Task: estimate the ML-r2SCAN meta-GGA result for the (10-11) facet of CsAlCl₃ (cesium aluminum chloride) in R-3m.
Answer: ionization energy 5.71 eV

Task: estimate the ML-r²SCAN+rVV10 result for KSb3Ru2O8 in P21/m.
Answer: mean electron effective mass 1.94 m_e

Q: What does ML-r2SCAN meta-GGA give for BiMgAlSe₄ (bismuth magnesium aluminum selenide) in P4/nnc (remark: without LO-TO splitting)?
A: The highest zone-center phonon frequency is 404 cm-1.

Task: estimate the ML-r²SCAN+rVV10 result for KIBr in C2/m.
Answer: hole mass 1.76 m_e